{"formula": "Re3Co3TiLa5O20", "sg": "Cmcm", "xc": "ML-r2SCAN+U+rVV10", "formation enthalpy [eV atom⁻¹]": -2.7}